Machine-learning estimates, not calculations

When the 1NN complex of an interstitial Mn atom with C occupying one O site in β-Ga2O3 is calculated with surrogate HSE06, the reaction energy gain for C_O(+4) + Mn_i(+2) → C_O–Mn_i(+6) is -1.97 eV. When the Cl_S-Cu_Mo pair in bulk 2H-MoS2 is calculated with estimated HSE06, the E_B (neutral) is 1.86 eV. We ran estimated HSE06 on Ti occupying one Ga site adjacent to Se at a site normally held by As in zinc-blende GaAs (F-43m) and found that its binding energy associated with Se_As(+1) + Ti_Ga(+1) → Se_As–Ti_Ga(+2) is -0.37 eV. We ran ML-predicted HSE06 on a Nb atom occupying a Si site next to a N atom at an interstitial site in hafnon (HfSiO4) and found that its stabilization energy of the pair in Nb_Si(+1) + N_i(0) → Nb_Si–N_i(+1) is 0.64 eV. When N on O's site next to interstitial Be in InGaZnO4 (P2/m) (an ordered alloy) is calculated with ML-HSE06, the energy gain upon N_O(0) + Be_i(+2) → N_O–Be_i(+2) is 0 eV. When a Mg_Zn substitution paired with a Mg_Zn substitution in zinc-blende ZnS is calculated with ML-HSE06, the Fermi-level-dependent binding energy at mid-gap is 0.04 eV. When a selenium atom occupying a nitrogen site next to a lithium atom at an interstitial site in wurtzite GaN is calculated with ML-estimated HSE06, the neutral binding energy is -0.35 eV. When a nearest-neighbor pair of magnesium replacing a cadmium atom and carbon substituting for tellurium in cubic CdTe is calculated with ML-HSE06, the complex binding energy, C_Te(0) + Mg_Cd(0) → C_Te–Mg_Cd(0) is 0.32 eV. When Zr occupying one Hf site and Re on the Hf sublattice side by side in polar orthorhombic HfO2 is calculated with surrogate HSE06, the equilibrium binding energy at the host's own trapped hole's level is -1.9 eV. When Ga at a site normally held by Zn in the first coordination shell of the P-on-O substitution in wurtzite ZnO is calculated with ML-predicted HSE06, the binding energy at E_F = mid-gap is 0.68 eV. When interstitial Cr next to interstitial Mn in beta-Si3N4 is calculated with ML-estimated HSE06, the binding energy (positive if they attract) (Fermi level at the valence band's top) is -2.1 eV. We ran surrogate HSE06 on Zr on Al's site next to interstitial Ni in wurtzite AlN and found that its energy lowering upon pairing, Zr_Al(+1) + Ni_i(+1) → Zr_Al–Ni_i(+2) is -0.43 eV. We ran estimated HSE06 on Be substituting for C next to Sn on the C site in 3C-SiC (F-43m) and found that its pair binding energy at total charge +1 is 2.11 eV. We ran surrogate HSE06 on silver on the silicon site paired with a platinum atom occupying a silicon site in c-Si and found that its pair binding energy for a Fermi level at the conduction band's bottom is 1.39 eV. We ran ML-predicted HSE06 on the 1NN complex of Cu at an interstitial site with one Ge atom in place of a host Al atom in α-Al2O3 and found that its energy lowering upon pairing, Ge_Al(+1) + Cu_i(+1) → Ge_Al–Cu_i(+2) is -0.26 eV. We ran ML-predicted HSE06 on S on the O sublattice immediately neighbouring S substituting for O in rutile SnO2 (P42/mnm) and found that its pair binding energy for a Fermi level at the valence band's top is -3.81 eV. When a nearest-neighbor pair of a K_i interstitial and substitutional Ti on the Ga sublattice in zinc-blende GaSb is calculated with surrogate HSE06, the binding energy for all-neutral constituents is 0.03 eV. When the first-neighbour pair formed by Cd substituting for Ge and an extra Mn atom between lattice sites in rutile GeO2 is calculated with surrogate HSE06, the reaction energy gain for Cd_Ge(-2) + Mn_i(+1) → Cd_Ge–Mn_i(-1) is 1.41 eV. We ran ML-predicted HSE06 on a nearest-neighbor pair of a chromium interstitial and potassium substituting for zirconium in HfZrO4 (Pc) (an ordered alloy) and found that its fixed-charge binding energy (q = -2) is 1.02 eV. When Ga in place of one La atom paired with Si at a La site in hexagonal La2O3 is calculated with ML-predicted HSE06, the complex binding energy, Ga_La(-2) + Si_La(+1) → Ga_La–Si_La(-1) is 0.65 eV. When a nearest-neighbor pair of zirconium at a tin site and zinc in place of one tin atom in litharge-type SnO is calculated with ML-estimated HSE06, the pair binding energy for a Fermi level at the valence band's top is 0.11 eV. We ran ML-estimated HSE06 on the nearest-neighbour pair of the S_O substitutional defect and Al occupying one In site in cubic In2O3 and found that its neutral binding energy is 0.32 eV. When a Cu interstitial beside P at a Ge site in zinc-blende SiGe (F-43m) (an ordered alloy) is calculated with surrogate HSE06, the neutral complex dissociation energy is 0.88 eV. We ran surrogate HSE06 on a complex of substitutional O on the Se sublattice and P replacing a Zn atom in zinc-blende ZnSe and found that its binding energy in the neutral charge state is 0.59 eV.